Estimates, from a fitted model

ML-estimated electron affinity [eV]:
Cs1 Ni1 = 1.9
Ba4LiGe3S10Cl = 2.8
Cl3 Cs1 Pd1 = 4.0
SnSb2H5CI3 = 4.0
Ca4 K1 Te12 Y5 = 3.3
Br2 Hg1 I4 = 4.6
Zn1.45Sn0.55N2 = 4.3
In2.085S2.55Se0.45 = 4.9
As0.95P0.05I3 = 3.7
H10PdCBr4N2 = 3.7
K3Na2Cl5 = 0.60
O1 Rb3 = 2.1